The following values are all machine-learning estimates of the named functional's results, rather than calculations or measurements. Some random noise has been added.

The short answer is that the surrogate HSE06 incremental interstitial binding energy for an extra Cl atom between lattice sites added to a complex of one vacancy and two Sn on adjoining lattice sites in Si (remark: all defects neutral) is 3.03 eV.
Next is the vacancy-dopant cluster SeBe3V in germanium, where surrogate HSE06 puts the total binding energy (fully separated minus clustered, neutral charge states throughout) at 4.3 eV.
The overall cluster binding energy (all species neutral, positive when more stable than the fully separated parts) for a monovacancy with one Mg and two Al substituted in its first shell in germanium, according to surrogate HSE06, is 2.3 eV.
For reference, the surrogate HSE06 incremental binding energy (separate cluster and interstitial minus the combined complex, all neutral) for the defect in Ge made by adding a single Ti interstitial to a vacancy decorated with four Se on adjacent substitutional sites is 1.5 eV.
For the neutral complex binding energy for Si (Fd-3m) with a substitutional Ni atom sitting right next to Ba occupying one Si site, the surrogate HSE06 value is 1.7 eV.
Within surrogate HSE06, the defect-defect binding energy for a defect pair in SiGe with an interstitial Co atom next to one P atom in place of a host Ge atom (remark: all defects neutral) comes to about 0.98 eV.
The surrogate HSE06 result for the neutral binding energy (referenced to the two isolated neutral defects, positive if pairing is favoured) of the nearest-neighbour pair of a single N interstitial and a substitutional Ti atom in germanium is 2.3 eV.
The defect-pair binding energy (all species neutral, positive for attraction) that surrogate HSE06 assigns to a complex of Mn occupying one Si site and one Nb atom in an interstitial position at nearest-neighbour separation in Si (Fd-3m) is 2.39 eV.
Turning to the nearest-neighbour configuration of Re occupying one Ge site and the N_i defect in SiGe (F-43m), the surrogate HSE06 binding energy (cost of moving the two defects far apart, all species neutral) amounts to 2.0 eV.
Density functional theory with surrogate HSE06 puts the binding energy (neutral pair relative to its separate neutral parts, positive if bound) for SiGe (F-43m) with an interstitial Mn atom sitting right next to the Mn interstitial at about 1.7 eV.
Going by surrogate HSE06, the binding energy (neutral pair relative to its separate neutral parts, positive if bound) for silicon containing the Pd_i defect and Hf at a site normally held by Si as nearest neighbours should be 1.2 eV.
According to surrogate HSE06, the binding energy (drop in energy from two distant neutral defects to one neutral pair) for the Cr-on-Si substitution adjacent to Zn substituting for Si in silicon equals 0.74 eV.
Evaluating the pair binding energy for Hf at a site normally held by Ge with Se substituting for Ge as its nearest neighbour in SiGe (F-43m) (remark: all defects neutral) with surrogate HSE06 gives 0.8 eV.
This section concerns the Se2V complex in Si with the Ni_i defect attached (remark: all defects neutral), whose interstitial-to-cluster binding energy in surrogate HSE06 is 2.14 eV.
In the case of the Ti interstitial in the first coordination shell of interstitial vanadium in germanium, the defect-pair binding energy (all species neutral, positive for attraction) from surrogate HSE06 is 1.7 eV.
This section concerns a defect pair in SiGe, ordered as zinc blende (the real alloy is random) with B at a site normally held by Ge next to the Pd interstitial, whose defect-pair binding energy (all species neutral, positive for attraction) in surrogate HSE06 is 1.0 eV.
Surrogate HSE06 puts the binding energy (separated minus paired, all defects neutral) for a single Ru interstitial and substitutional Na on the Si site in adjacent positions in the silicon lattice at about 2.8 eV.
Surrogate HSE06 trapping energy (energy released when the neutral cluster binds one more neutral interstitial) for the Au interstitial held at a complex of one vacancy and two As on adjoining lattice sites in Ge (Fd-3m): about 3.95 eV.
